Neural-network predictions for possibly hypothetical materials (not first-principles results)

K4Sr2PuSO10 in Pnma; ML-r2SCAN; ε_s: 10.4
monoclinic PtCoMn (100) surface in Cm; ML-r2SCAN; surface formation energy: 1.89 J/m²
triclinic RbKC4O4 in P-1; ML-HSE06 (remark: without LO-TO splitting); highest phonon wavenumber at q = 0 (without LO–TO splitting): 1860 cm-1
orthorhombic NbLaSrBaO6 in P222; ML-r2SCAN; bulk modulus B_0: 124 GPa
tetragonal PdCoCa2N (221) surface in P4/mmm; ML-r2SCAN; work function Φ: 2.85 eV
orthorhombic Hf2La2O7 (110) surface in Cmc2_1, from the bulk band edges; ML-r2SCAN; VBM depth below vacuum: 5.71 eV
LaGa2(10-11) (P6/mmm) contact on Ca3SnO(110) (Pm-3m); ML-r²SCAN+rVV10 with HSE06 band edges (remark: this method failed a lab check); electron injection barrier: 0.59 eV
monolayer phosphorene on HfSiS; ML-r²SCAN+rVV10; unrelaxed interfacial cleavage energy: 0.31 J/m²
monoclinic LiUO5Ga in P2_1/c, for T = 300 K; ML-r2SCAN; lattice thermal conductivity κ_pure of isotopically pure material: 4.1 W/(m·K)
a-Y–Nb–O (28.7 at.% Y, 8.1 at.% Nb and 63.2 at.% O); ML-r²SCAN+rVV10 (remark: a learned potential made the glass); E-modulus: 111 GPa
monoclinic ZrSi2O6 in C2/c; ML-r2SCAN; average LTC at 300 K excluding isotope scattering, from r2SCAN Boltzmann transport calculations: 8.9 W/(m·K)
orthorhombic WBi2O6 in Aea2, point defect F_i; an ML model of the study of a defect (r²SCAN, against HSE06's band edges) (remark: further charges may be stable); E_form (mid-gap Fermi level, growth conditions favoring the defect): 1.71 eV